# Output of a DFT surrogate for known or invented materials (not simulated directly)

| formula | symmetry | system | method | remark | result |
|---|---|---|---|---|---|
| (100) Cu2GaSe3 surface | Imm2 | - | ML-RPBE | - | DFT-RPBE adsorption energy E_ads of O 1.73 eV |
| Ge19S33Se9Te39 glass | - | - | an ML model of a learned potential | - | density ρ 4.16 g cm⁻³ |
| InSe monolayer on a TiN(110) electrode | - | - | ML-r2SCAN+rVV10 | - | unrelaxed work of adhesion 2.42 J m⁻² |
| IrP | C2/m | P diffusing interstitially, path: the easiest | ML-r2SCAN+rVV10 on a learned potential's paths | - | activation barrier for hopping 0.90 eV |
| K2MgSi3O8 | P1 | - | ML-r2SCAN | - | G 26.8 GPa |
| Ba4As2O(110) deposited on PdS(101) | - | - | ML-r2SCAN+rVV10 | this method failed a lab check | work of separation (WoS) 1.28 J m⁻² |
| (10-10) NaBeP surface | P63/mmc | - | ML-r2SCAN | - | E_vac − E_VBM 3.38 eV |
| In0.5625Al0.3125Ga0.125As/Al0.25Ga0.75As0.375P0.625 heterojunction on a (001) InAs substrate | - | - | ML-HSE06 + SOC | this method failed a lab check | valence-band offset (In0.5625Al0.3125Ga0.125As minus Al0.25Ga0.75As0.375P0.625) -0.15 eV |
| amorphous Bi82B8Si6Ca4 oxide | - | - | ML-r2SCAN | a learned potential made the glass | ε(0) 23.6 |
| TiSn2O6 | P-31m | - | ML-r2SCAN | - | isotopically pure average lattice thermal conductivity at room temperature (r2SCAN, BTE) 13.2 W/mK |
| IrO2(101) deposited on Be(10-10), fit 2 | - | - | ML-r2SCAN+rVV10 | this method failed a lab check | work of separation (WoS) 4.10 J m⁻² |
| Rb2NpCl6 | C2/m | - | ML-r2SCAN+U | - | CBM effective mass 14.3 m_e |
| S43Sb21Se36 glass | - | - | ML-r2SCAN+D3 | a learned potential made the glass | ΔEf -0.03 eV atom⁻¹ |
| In0.1875Ga0.8125As0.4375P0.5625/ZnSe on Si0.5Ge0.5(110) | - | - | ML-HSE06 + SOC | this method failed a lab check | valence-band offset (In0.1875Ga0.8125As0.4375P0.5625 minus ZnSe) 0.70 eV |
| ScTiPd6 | Fm-3m | - | ML-r2SCAN | - | G 81 GPa |
| La2MgNiN2O2 | P-42m | - | ML-r2SCAN | - | G 69 GPa |
| TiSb2/AlN(000-1) interface | - | - | ML-r2SCAN with HSE06 band edges | this method failed a lab check | n-type Schottky barrier height 2.38 eV |
| Rh2Cr8Hg | P-31m | - | ML-HSE06 | - | estimated Eg 0.00 eV |
| (130) Ge2Al surface | Cmcm | - | ML-r2SCAN+U+rVV10 | - | work function 4.65 eV |
| Cs5Br2Cl3 | C2/m | - | ML-r2SCAN+rVV10 | - | CBM effective mass 0.42 m_e |
| Ta0.63Y0.37O2.13 glass | - | - | ML-r2SCAN+rVV10 | a learned potential made the glass | energy of formation -3.35 eV atom⁻¹ |
| Sc2MgC | Pmmn | - | ML-r2SCAN, quasi-harmonic to first order | - | mean linear thermal expansion coefficient at room temperature from r2SCAN 10.2 ppm/°C |
| O8H5BrP4 | P21/c | - | ML-r2SCAN+rVV10 | - | effective mass of a hole (m*h) 7.8 m_e |
| AgCuZnSiTe4 | P2 | F in an interstitial position (F_i) | an ML model of the study of a defect (r2SCAN, against HSE06's band edges) | further charges may be stable | defect formation energy at mid-gap under the most favorable growth conditions 1.16 eV |
| TaP4O8F | P4mm | - | ML-HSE06 | - | high-frequency dielectric constant 2.78 |
| LiMnF3 | R3c | - | ML-r2SCAN+U and HSE06 | - | high-frequency dielectric constant 2.15 |
| Si0.85Ti0.15O2 glass | - | - | ML-r2SCAN | a learned potential made the glass | estimated band gap Eg including band-tail states 3.94 eV |
| antimonene monolayer on a Ru(0001) electrode | - | - | ML-r2SCAN+rVV10 with HSE06 band edges | this method failed a lab check | n-type Schottky barrier height 0.90 eV |
| ordered MgSe0.5S0.5 | P-4m2 | - | ML-HSE06 | - | estimated Eg 3.85 eV |
| Mg19SnSe6S14 | Cc | - | ML-r2SCAN+rVV10 | - | bulk modulus B0 55 GPa |
| (001) CoMnAs surface | P4/nmm | - | ML-r2SCAN | - | surface energy 0.90 J m⁻² |
| Cs7RbSn4O12 | P-1 | temperature: 300 | ML-r2SCAN | - | isotopically pure average lattice thermal conductivity at room temperature (r2SCAN, BTE) 0.50 W/mK |